a (112)-oriented RuTa38O39 surface (Pmmm) was studied in ML-RPBE, where its N adsorption energy (RPBE) equals -2.14 eV.